a Sc electrode on a-Al2O3 was studied in ML-r²SCAN (remark: a learned potential made the glass; this method failed a lab check), where its effective gate work function φ_m,eff equals 3.4 eV. Within ML-r²SCAN, largely disordered LuNb on amorphous Al2O3 (remark: a learned potential made the glass; this method failed a lab check) is found to have an effective gate work function φ_m,eff of 3.4 eV. Within ML-r²SCAN, a RuSi electrode on a-HfO2 (remark: a learned potential made the glass; this method failed a lab check) is found to have an effective gate work function φ_m,eff of 4.1 eV. Within ML-r²SCAN, a crystalline OsW electrode on a-HfO2, interfacial oxygen 4.5 nm⁻² (remark: a learned potential made the glass; this method failed a lab check) is found to have an effective gate work function φ_m,eff of 4.7 eV. Within ML-r²SCAN, a PtRh electrode on a-SiO2 (remark: a learned potential made the glass; this method failed a lab check) is found to have an effective gate work function φ_m,eff of 4.9 eV. a Ba3Y electrode on a-HfSiO4 was studied in ML-r²SCAN (remark: a learned potential made the glass; this method failed a lab check), where its effective gate work function φ_m,eff equals 3.6 eV. a Mn3Pt electrode on a-HfO2 was studied in ML-r²SCAN (remark: a learned potential made the glass; this method failed a lab check), where its effective gate work function φ_m,eff equals 4.3 eV. Within ML-r²SCAN, WZn on amorphous Al2O3 (remark: a learned potential made the glass; this method failed a lab check) is found to have an effective gate work function φ_m,eff of 3.9 eV. a Rh electrode on a-Al2O3, interfacial oxygen 4.5 nm⁻² was studied in ML-r²SCAN (remark: a learned potential made the glass; this method failed a lab check), where its effective gate work function φ_m,eff equals 5.8 eV. Within ML-r²SCAN, an Ir3Bi electrode on a-ZrO2 (remark: a learned potential made the glass; this method failed a lab check) is found to have an effective gate work function φ_m,eff of 4.5 eV. Within ML-r²SCAN, a crystalline Ta3HfCo4 electrode on a-HfSiO4 (remark: a learned potential made the glass; this method failed a lab check) is found to have an effective gate work function φ_m,eff of 4.2 eV. a Ta3Co electrode on a-SiO2 was studied in ML-r²SCAN (remark: a learned potential made the glass; this method failed a lab check), where its effective gate work function φ_m,eff equals 4.0 eV. Within ML-r²SCAN, crystalline Ag3Si on amorphous HfO2 (remark: a learned potential made the glass; this method failed a lab check) is found to have an effective gate work function φ_m,eff of 4.1 eV. Within ML-r²SCAN, crystalline Ta3NbN4 on amorphous Al2O3 (remark: a learned potential made the glass; this method failed a lab check) is found to have an effective gate work function φ_m,eff of 5.0 eV. Within ML-r²SCAN, PdV on amorphous HfO2 (remark: a learned potential made the glass; this method failed a lab check) is found to have an effective gate work function φ_m,eff of 4.1 eV. Within ML-r²SCAN, Zn3Nb on amorphous HfO2 (remark: a learned potential made the glass; this method failed a lab check) is found to have an effective gate work function φ_m,eff of 3.8 eV. Be3Zr on amorphous ZrO2 was studied in ML-r²SCAN (remark: a learned potential made the glass; this method failed a lab check), where its effective gate work function φ_m,eff equals 3.8 eV. a crystalline Pb3YN4 electrode on a-HfO2, interfacial oxygen 7 nm⁻² was studied in ML-r²SCAN (remark: a learned potential made the glass; this method failed a lab check), where its effective gate work function φ_m,eff equals 4.8 eV. Within ML-r²SCAN, crystalline Zr3Nb on amorphous Al2O3 (remark: a learned potential made the glass; this method failed a lab check) is found to have an effective gate work function φ_m,eff of 3.7 eV. Within ML-r²SCAN, a BaY electrode on a-HfO2, interfacial oxygen 7 nm⁻² (remark: a learned potential made the glass; this method failed a lab check) is found to have an effective gate work function φ_m,eff of 3.3 eV. a largely disordered AuHf electrode on a-HfSiO4, interfacial oxygen 4.5 nm⁻² was studied in ML-r²SCAN (remark: a learned potential made the glass; this method failed a lab check), where its effective gate work function φ_m,eff equals 4.1 eV. Within ML-r²SCAN, a Bi3Hf electrode on a-HfO2 (remark: a learned potential made the glass; this method failed a lab check) is found to have an effective gate work function φ_m,eff of 3.8 eV. Within ML-r²SCAN, a crystalline Pt3ScC4 electrode on a-HfSiO4 (remark: a learned potential made the glass; this method failed a lab check) is found to have an effective gate work function φ_m,eff of 4.5 eV. a crystalline V3IrN4 electrode on a-ZrO2, interfacial oxygen 4.5 nm⁻² was studied in ML-r²SCAN (remark: a learned potential made the glass; this method failed a lab check), where its effective gate work function φ_m,eff equals 5.1 eV. crystalline HfTiN2 on amorphous HfSiO4 was studied in ML-r²SCAN (remark: a learned potential made the glass; this method failed a lab check), where its effective gate work function φ_m,eff equals 3.8 eV. a La electrode on a-Al2O3 was studied in ML-r²SCAN (remark: a learned potential made the glass; this method failed a lab check), where its effective gate work function φ_m,eff equals 3.5 eV. a Ti3Mo electrode on a-ZrO2, interfacial oxygen 2 nm⁻² was studied in ML-r²SCAN (remark: a learned potential made the glass; this method failed a lab check), where its effective gate work function φ_m,eff equals 3.7 eV. a TcTi electrode on a-Al2O3, interfacial oxygen 7 nm⁻² was studied in ML-r²SCAN (remark: a learned potential made the glass; this method failed a lab check), where its effective gate work function φ_m,eff equals 4.5 eV. Within ML-r²SCAN, a crystalline WZrC2 electrode on a-Al2O3 (remark: a learned potential made the glass; this method failed a lab check) is found to have an effective gate work function φ_m,eff of 3.9 eV. Within ML-r²SCAN, a crystalline VN electrode on a-HfO2 (remark: a learned potential made the glass; this method failed a lab check) is found to have an effective gate work function φ_m,eff of 4.1 eV. Within ML-r²SCAN, Sn3Ni on amorphous SiO2 (remark: a learned potential made the glass; this method failed a lab check) is found to have an effective gate work function φ_m,eff of 4.2 eV. Within ML-r²SCAN, largely disordered Os3Ca on amorphous ZrO2 with 7 O/nm² between them (remark: a learned potential made the glass; this method failed a lab check) is found to have an effective gate work function φ_m,eff of 4.0 eV.